These calculated values have been blurred a little, so none is exact

wurtzite GaN, N vacancy directly beside the Fe_Ga substitutional defect; approximate HSE06; binding energy (positive if they attract) (Fe_Ga(-1) + v_N(+1) → Fe_Ga–v_N(0)): 1.39 eV
HfZrO4 in Pc, Mg on Hf's site next to Sr on Hf's site, an ordered alloy; approximate HSE06 (remark: the host may rearrange around Mg_Hf–Sr_Hf(-2)); transition level below conduction band (0/-2): 3.95 eV
InGaZnO4 in P2/m, single F interstitial directly beside Hf on the In sublattice, an ordered alloy; approximate HSE06 (remark: Hf_In–F_i(+2) can rearrange into a lower defect; Hf_In–F_i can rearrange into a lower defect; F_i(+1) can rearrange into a lower defect; F_i can rearrange into a lower defect); binding energy (positive if they attract) (Hf_In(+1) + F_i(+1) → Hf_In–F_i(+2)): 0.1 eV
zinc-blende AlAs, single O atom replacing As in the first coordination shell of Si on the Al sublattice; approximate HSE06; binding energy (positive if they attract) (between neutral defects): 1.55 eV
beta-Ga2O3, Fe_Ga-Si_Ga complex; approximate HSE06; binding energy evaluated at the conduction band's bottom: 0.35 eV
zinc-blende GaAs in F-43m, complex of Si substituting for Ga and As substituting for Ga at nearest-neighbour separation; approximate HSE06 (remark: the host may rearrange around As_Ga–Si_Ga(-1); at or just beyond a band edge in HSE06); thermodynamic +1/-1 level above the valence band: 1.2 eV
monoclinic HfO2, Ti_Hf substitution next to a Li atom at an interstitial site; approximate HSE06; +2/+1 ionization level above the VBM: 0.28 eV
2H-MoS2 in P63/mmc, F at a site normally held by S immediately neighbouring F substituting for S; approximate HSE06; complex binding energy for total charge +1: -0.47 eV
monoclinic ZrO2, first-neighbour pair formed by F at an interstitial site and La at a site normally held by Zr; approximate HSE06 (remark: La_Zr–F_i(+1) can rearrange into a lower defect; the host may rearrange around La_Zr–F_i(+1); a lower state of La_Zr–F_i(+1) may be missing; the host may rearrange around La_Zr–F_i(0)); ε(+1/0) referenced to the valence band edge: 0.43 eV
hexagonal La2O3, C on O's site; approximate HSE06; thermodynamic -1/-2 level above the valence band: 4.27 eV
α-Al2O3, complex of a single Ga atom replacing Al and a single Al vacancy at nearest-neighbour separation; approximate HSE06 (remark: Ga_Al–v_Al can rearrange into a lower defect); position of the -2/-3 level above the VBM: 1.63 eV
cubic Sc2O3 in Ia-3, nearest-neighbor pair of a Zr atom occupying a Sc site and Zr replacing a Sc atom; approximate HSE06; binding energy of the +2 complex: 0.22 eV
4H-SiC in P63mc, O_C-O_C pair; approximate HSE06; binding energy of the 0 complex: 1.59 eV
CaF2, mobile interstitial Sn in the +2 charge state, fluorite-type; approximate HSE06 (remark: r2SCAN's barrier changed by -0.37 eV from the smaller supercell to the larger, so it may not be converged in the cell's size); migration barrier (in all three dimensions): 2.25 eV
zircon-type HfSiO4, vacancy left by a missing O atom paired with the Hf vacancy at nearest-neighbour distance; approximate HSE06 (remark: v_Hf(-4) may not be converged); binding energy (positive if they attract) (Fermi level at mid-gap): 3.07 eV
rutile TiO2, B(i) carrying total charge +3; approximate r2SCAN; rate-limiting migration barrier (along [0 0 1]): 0.75 eV